Properties predicted by machine learning (not simulated directly):

Ca3Pt2Zn2Sn4 (R3m) was studied in ML-r2SCAN meta-GGA, where its unscreened free-carrier plasma energy ħω_p equals 4.10 eV.
Within ML-r2SCAN meta-GGA, YZn2Ag2 (I4/mmm) is found to have an unscreened free-carrier plasma energy ħω_p of 6.44 eV.
BiTiSe (P3m1) was studied in ML-r2SCAN+rVV10, where its unscreened free-carrier plasma energy ħω_p equals 4.25 eV.
Y3MgGa3AgPd20 (R-3m) was studied in ML-r2SCAN meta-GGA, where its unscreened free-carrier plasma energy ħω_p equals 3.30 eV.
Ba4ZnSi3 (Pmm2) was studied in ML-r2SCAN meta-GGA, where its unscreened free-carrier plasma energy ħω_p equals 1.58 eV.
Within ML-r2SCAN meta-GGA, Pd5Ga2In (Pbam) is found to have an unscreened free-carrier plasma energy ħω_p of 4.12 eV.
Ce2In14GaPd3 (C2/m) was studied in ML-r2SCAN meta-GGA, where its unscreened free-carrier plasma energy ħω_p equals 3.53 eV.
Ag4Zn5 (I4/mmm) was studied in ML-r2SCAN meta-GGA, where its unscreened free-carrier plasma energy ħω_p equals 8.71 eV.
Within ML-r2SCAN meta-GGA, Nb14VGa (P4/mmm) is found to have an unscreened free-carrier plasma energy ħω_p of 4.92 eV.
Within ML-r2SCAN meta-GGA, SrRu2B2 (I4/mmm) is found to have an unscreened free-carrier plasma energy ħω_p of 2.61 eV.
Within ML-r2SCAN meta-GGA, BiHf6Se5 (C2/m) is found to have an unscreened free-carrier plasma energy ħω_p of 2.90 eV.
Within ML-r2SCAN meta-GGA, Fe8GaSi2 (C2/m) is found to have an unscreened free-carrier plasma energy ħω_p of 4.98 eV.
Within ML-r2SCAN meta-GGA, Ba2Cl3CuBi4 (P-4m2) is found to have an unscreened free-carrier plasma energy ħω_p of 3.76 eV.
Within ML-r2SCAN meta-GGA, Sc6NiAu5 (Cmmm) is found to have an unscreened free-carrier plasma energy ħω_p of 5.00 eV.
Within ML-r2SCAN meta-GGA, Sc2SbSi3 (Cm) is found to have an unscreened free-carrier plasma energy ħω_p of 4.29 eV.
LiV63N64 (Fm-3m) was studied in ML-r2SCAN meta-GGA, where its unscreened free-carrier plasma energy ħω_p equals 2.72 eV.